Compound, Symmetry, Method, Remark, Highest optical phonon frequency at Γ [cm^-1]
rhombohedral NbRbSe2, R-3m, ML-r2SCAN+U, without LO-TO splitting, 249
monoclinic Zn2MgO3, P21/c, ML-r2SCAN, without LO-TO splitting, 601
cubic AlOsFeNb, F-43m, ML-r2SCAN, without LO-TO splitting, 322
hexagonal Mn2Ba2As2O, P63/mmc, ML-r2SCAN+rVV10, without LO-TO splitting, 557
CsAs2I7, Fmm2, ML-r2SCAN+rVV10, without LO-TO splitting, 209
rhombohedral BSF, R3m, ML-r2SCAN+rVV10, without LO-TO splitting, 1220
tetragonal Ga2SrO4, I41/a, ML-r2SCAN0, without LO-TO splitting, 781
orthorhombic Zn5Be5Te6S4, Pca21, ML-r2SCAN+rVV10, without LO-TO splitting, 574
tetragonal CrAsO4, I41md, ML-r2SCAN+U, without LO-TO splitting, 826
monoclinic TiSn2Te6, C2/m, ML-r2SCAN+rVV10, without LO-TO splitting, 221
orthorhombic InBP2S8, P222, ML-r2SCAN+rVV10, without LO-TO splitting, 723
orthorhombic AuCaCuO4, Imma, ML-r2SCAN+U, without LO-TO splitting, 632
rhombohedral Re2Hf7SiB2, R-3m, ML-r2SCAN, without LO-TO splitting, 540
Y2WGeO8, I-4, ML-r2SCAN, without LO-TO splitting, 865
FrNa3Fe2Si2S8, Pc, ML-r2SCAN, without LO-TO splitting, 542
tetragonal Pd3IrAl17Sr3, P4/mmm, ML-r2SCAN, without LO-TO splitting, 374
tetragonal Pd3Ni, I4/mmm, ML-r2SCAN, without LO-TO splitting, 214
Bi7TaO16, P-1, ML-r2SCAN, without LO-TO splitting, 754
Sr10(AsO4)6S, P-3, ML-r2SCAN, without LO-TO splitting, 891
monoclinic TaInO4, P21/c, ML-r2SCAN+U, without LO-TO splitting, 858
triclinic Nb3Nd2PrSr6O18, P-1, ML-r2SCAN, without LO-TO splitting, 786
rhombohedral Fe2Mn2I3O, R3, ML-r2SCAN, without LO-TO splitting, 491
monoclinic Ag2NpLu3Y13O28, Cm, ML-r2SCAN, without LO-TO splitting, 643
orthorhombic V2InRbO7, Pnma, ML-r2SCAN, without LO-TO splitting, 1019
Cs3NaAu4C8, P-1, ML-r2SCAN, without LO-TO splitting, 2046
W2As2O7, P-1, ML-r2SCAN+U, without LO-TO splitting, 898
trigonal MnMg3Lu4S8, P3m1, ML-r2SCANh, without LO-TO splitting, 356
trigonal W7O26P2, P321, ML-r2SCAN+U, without LO-TO splitting, 1242
cubic Pt4Zr12C3N, Pm-3m, ML-r2SCAN, without LO-TO splitting, 607
tetragonal VHfO3, P4mm, ML-r2SCAN+U, without LO-TO splitting, 674
GeN2F10, P21/c, ML-r2SCAN+rVV10, without LO-TO splitting, 1544
Y2SnSe4, Fd-3m, ML-r2SCAN+rVV10, without LO-TO splitting, 217